These calculated values have been blurred a little, so none is exact.

In the approximate HSE06 description of Na as an interstitial at the interface of Si0.5Ge0.5 on Si(111) (1.95×10¹⁴ per cm²) (remark: the alloy is an ordered stand-in), the solute partitioning energy from silicon into Si0.5Ge0.5 is -0.09 eV.
System: Zr migration by the interstitial mechanism in YOF (R-3m, rhombohedral, charge +4) (remark: In r2SCAN the search met a form with two or more host atoms on other elements' sites, 3.4 eV under the path's top; The lowest form's or the saddle's largest moves, in the smaller cell and then in HSE06, add up to over 0.8 Å, so HSE06's value is less sure); functional: approximate r2SCAN; energy barrier for migration within the (0 0 1) plane: about 3.5 eV.
Result for a nitrogen–vacancy defect pair (NO–VZn) in zincite (ZnO) (remark: N_O–v_Zn can rearrange into a lower defect), approximate HSE06 level, pair binding energy for neutral defects (positive if bound): 2.4 eV.
Our approximate HSE06 with spin–orbit coupling estimate of the shift in the Schottky barrier for electrons for the Si0.5Ge0.5/amorphous Ti0.50(Si,Ge)0.50 interface (sample 3) with Al in place of Si at site 2 of layer 2 (neighboring atoms: 2 Ge and 2 Si) is 0.0 eV.
The value we adopt for the approximate r2SCAN upper-bound estimate of the (0 1 0) in-plane migration energy barrier of H migration by the interstitial mechanism in HfO2 (Pca21, polar orthorhombic, charge +1) is 0.6 eV.
Entry for a (10-13) grain boundary in Ru with C in hole 1 and S for its roomy atom: approximate r2SCAN (VASP, on a learned potential's structure, coarse mesh) E_seg per defect = -1.04 eV.
If approximate r2SCAN is used for a sodium–vacancy defect pair (NaZn–VZn) in B4 ZnO, the resulting (2-/3-) CTL above the VBM is 0.56 eV.
For an aluminum–vacancy defect pair (AlMg–VO) in periclase (MgO), the pair binding energy for neutral defects (positive if bound) expected from approximate HSE06 is about -0.33 eV.
The (-/2-) CTL above the VBM obtained with approximate HSE06 for a scandium–silicon defect pair (ScHf–SiHf) in monoclinic HfO2 is 4.61 eV.
Checked the approximate HSE06 metastable (0/-) CTL below the CBM for an arsenic–carbon defect pair (AsSi–CSi) in α-quartz SiO2 (remark: the host may rearrange around As_Si–C_Si(-1)) and got 4.26 eV.
For the ZrC(100)–1L-WSi2N4 interface (remark: this method failed a lab check: a barrier's change between two contacts, against spectra), the barrier height Φ_Bp expected from approximate r2SCAN+rVV10 with HSE06 band edges is about 2.25 eV.
Our approximate HSE06 estimate of the metastable (0/-) CTL below the CBM for a hydrogen interstitial defect (H_i) in zinc-blende GaP (F-43m, no. 216) is about 1.1 eV.
Result for interstitial Li at the Ge/Si(111) interface (1.95·10¹⁴ at./cm²), approximate HSE06 level, transfer energy from bulk Si to bulk Ge: 0.12 eV.
